ML estimates for materials that may not exist (not first-principles results)

formula; space group; system; method; remark; result
ZnAu2O4; I41/amd; -; ML-DFT-r2SCAN; -; mh* 2.30 m_0
Rb2ZnO2; Pbcn; Zn and Rb on each other's sites, charge: 0; ML-DFT-r2SCAN; -; E_f (close antisite pair) 2.40 eV
orthorhombic In2AlSb3; Cmc21; Sb_i center; ML-DFT-HSE06; further charges may be stable; (0/1+) defect level above the top of the valence band 0.35 eV
HfO2; P21/c; Al on Hf's site; ML-PBE0; further charges may be stable; acceptor ionization energy (1-/0) 1.31 eV
triclinic BaSrMn2Ge2O10(112) surface; P-1; -; ML-DFT-r2SCAN; -; E_surf 0.94 J/m^2
amorphous Ge43Sb25Sn5Te27; -; -; ML-r2SCAN+rVV10; a learned potential made the glass; elastic modulus (E) 38.3 GPa
orthorhombic Zn2PuO4; Cmmm; -; ML-DFT-r2SCAN; -; bulk modulus B 117 GPa
interface between YGa2 and AlGaAs2(110); -; -; ML-r2SCAN with HSE06 band edges; this method failed a lab check; ΦBn 0.78 eV
hexagonal KTaTe2; P63/mmc; P_Te center; ML-DD-RSH-CAM; further charges may be stable; (0/1+) defect level above the top of the valence band 0.08 eV
perovskite SnMnO3(010) surface; Pnma; -; ML-DFT-r2SCAN; -; E_surf 1.23 J/m^2
gallium-germanium-arsenic-tellurium glass (42 at.% Ga, 34 at.% Ge, 17 at.% As and 7 at.% Te); -; -; an ML model of a learned potential; -; mass density 4.94 g/cc
Sr-doped Al2O3 glass (7 cation % Sr); -; -; ML-r2SCAN+rVV10; a learned potential made the glass; E_form -3.24 eV/atom
triclinic ZnAu2(CN)8·8H2O; P-1; -; ML-DFT-HSE06; -; estimated bandgap 5.31 eV
Br dissolved in Al at 700 K; -; -; ML-DFT-r2SCAN; -; free energy of solute segregation to grain boundaries -1.61 eV
Ba3CaSn2Ge2O13; P21/m; (21-1) surface, from the bulk band edges; ML-DFT-HSE06; -; VBM depth below vacuum 6.59 eV
hexagonal InGaO3(0001)/trigonal La2O2S(0001) interface; -; -; ML-r2SCAN+rVV10 with HSE06 band edges; -; valence band lineup (InGaO3 measured from La2O2S) -1.63 eV
monoclinic RbCd4(BO3)(VO4)2; P21/m; -; ML-DFT-r2SCAN; -; CBM effective mass 1.90 m_0
Ni2TiIn; P4/mmm; -; ML-r2SCAN, quasi-harmonic to first order; -; αV/3 at 300 K (r2SCAN) 12.7 ppm/°C
tetragonal Mg3Al2P4; P-42m; Al–Mg exchange defect, charge: 0; ML-DFT-r2SCAN; -; E_f (close antisite pair) 0.49 eV
Hf20.7Al19.9O35.6N23.8 glass; -; -; ML-DFT-r2SCAN; a learned potential made the glass; ε(0) 16.7
orthorhombic Ca2Hf2Ga5Ni2; Cmce; -; ML-DFT-r2SCAN; -; bulk modulus B 90 GPa
orthorhombic LaCuTe2; Cmcm; -; ML-DFT-r2SCAN; -; estimated bandgap 0.41 eV
orthorhombic Ho(SiO3)Cl; Pnma; -; ML-DFT-r2SCAN; -; static dielectric constant 8.0
triclinic CaMg2(PO4)2; P-1; -; ML-r2SCAN+U; -; formation enthalpy -3.00 eV/atom